Approximate values from a learned model for materials that may not exist.

With ML-HSE06, we obtain for triclinic Ga2O5P [P-1, #2] an estimated E_gap of 4.99 eV. Calculations on orthorhombic Ir2Sb2ScTa [Pmn21, #31] with ML-r²SCAN yield an elastic shear modulus of 75 GPa. With ML-r2SCAN+rVV10, we obtain for amorphous Ir39Al33Si22La6 oxide (remark: a learned potential made the glass) a tensile modulus of 91 GPa. Calculations on double perovskite NbO6Sr2Y (at T = 300 K) with ML-r²SCAN yield a phonon thermal conductivity of the isotopically pure crystal of 2.86 W m-1 K-1. Calculations on the (010) surface of BiNiF5 [C2/c] (from the bulk band edges) with ML-r2SCAN+U yield an IP of 7.76 eV. With ML-r²SCAN, we obtain for Rh2SnSb [P-6m2] an ω_p of 6.29 eV. With ML-r2SCAN+rVV10 with HSE06 band edges, we obtain for Si3N4(10-10) (P63/m)/KTbS2(10-14) (R-3m) (remark: 4f levels left out) a VBO (film − the substrate) of -0.46 eV. With ML-r²SCAN, we obtain for amorphous SiO2-Sc2O3 (27.4 mol% Sc2O3, balance SiO2) (remark: a learned potential made the glass) a formation energy of -3.21 eV per atom. Calculations on tetragonal Bi2ILaO4 [P4/mmm, #123] with ML-r2SCAN+rVV10 yield a formation energy per atom of -2.13 eV per atom. Calculations on Ca3Ge6O12N2 [P-3] with ML-r²SCAN yield an optical dielectric constant of 3.32. Calculations on the (10-13) surface of hexagonal LaSi3Ti [P63/mmc, #194] with ML-RPBE yield a RPBE adsorption energy of O of -1.94 eV. With ML-r2SCAN with HSE06 band edges, we obtain for the ZnS(001)–Hf5Ge3 interface (remark: this method failed a lab check) an E_c − E_F at the interface of 0.98 eV.